Estimates for ideal, clean interfaces

## Ba2In2O5(100)/Cs2HgO2(001) stack
ML-estimated r²SCAN+rVV10 results
work of separation (WoS): 0.8 J/m2

## Bi2O2Te(103)/cubic CuI(110) stack
ML-estimated r²SCAN+rVV10 results
work of separation (WoS): 0.5 J/m2

## P21/c Pd7Se2(10-1) on I-42m NiSi3P4(100)
ML-estimated r²SCAN+rVV10 results
remark: this method failed a lab check: work of separation
work of separation (WoS): 2.7 J/m2

## I-42m Cu2WS4(001) on R-3c InF3(10-14)
ML-estimated r²SCAN+rVV10 results
work of separation (WoS): 0.4 J/m2

## Pmmn Cu3Al(100) on Im-3m Ta(100)
ML-estimated r²SCAN+rVV10 results
work of separation (WoS): 3.6 J/m2

## KCl(100)/SiC(100) (F-43m) stack
ML-estimated r²SCAN+rVV10 results
work of separation (WoS): 0.6 J/m2

## NiAl(110) on CaWO4(001) (scheelite structure)
ML-estimated r²SCAN+rVV10 results
remark: this method failed a lab check: a work of adhesion's change between two substrates
interfacial cleavage energy: 0.5 J/m2

## body-centered cubic W(111)/LaTe(100) stack
ML-estimated r²SCAN+rVV10 results
work of separation (WoS): 1.9 J/m2

## Fm-3m HfB12(111) on P-3m1 Ti2O(0001)
ML-estimated r²SCAN+rVV10 results
work of separation (WoS): 8.8 J/m2

## Al5C3N(0001)/PbI2(0001) stack
ML-estimated r²SCAN+rVV10 results
work of separation (WoS): 0.3 J/m2

## K(110)/LaAlO3(10−14)
ML-estimated r²SCAN+rVV10 results
remark: this method failed a lab check: a work of adhesion's change between two substrates
interfacial cleavage energy: 0.6 J/m2

## I4/mmm Gd2BiO2(001) on Fm-3m Ag(100)
ML-estimated r²SCAN+rVV10 results
work of separation (WoS): 2.1 J/m2

## Y5Si3(10-10)/KCl(100) stack
ML-estimated r²SCAN+rVV10 results
remark: this method failed a lab check: work of separation
work of separation (WoS): 0.6 J/m2

## DyCl3(021)/cubic ZnS(110) stack
ML-estimated r²SCAN+rVV10 results
work of separation (WoS): 0.3 J/m2

## Pm-3m CsBr(110) on P6222 CrSi2(10-10)
ML-estimated r²SCAN+rVV10 results
work of separation (WoS): 1 J/m2

## Immm Nb3B4(001) on Cmcm Nb2B3(010)
ML-estimated r²SCAN+rVV10 results
work of separation (WoS): 6.8 J/m2